Surrogate-model predictions

We ran ML-estimated HSE06 on a Ta_Hf substitution paired with an extra, interstitial Li atom in monoclinic HfO2 [P21/c] and found that its binding energy with pair and constituents neutral is 0.82 eV.